Learned estimates of DFT results for possibly hypothetical materials (not calculations)

ML-r²SCAN run on amorphous Al0.54Ge0.46O1.113N0.412 (remark: a learned potential made the glass) finished: predicted gap with tail states = 2.94 eV
ML-r2SCAN+D3 run on amorphous Ga10Si31S59 (at.%) (remark: a learned potential made the glass) finished: predicted gap without tail states = 2.50 eV
ML-HSE06 run on amorphous Ga10As33Sb36Te21 (at.%) (remark: a learned potential made the glass) finished: predicted gap without tail states = 1.32 eV
ML-r²SCAN run on amorphous Se82Mg18 oxide (remark: a learned potential made the glass) finished: predicted gap with tail states = 3.10 eV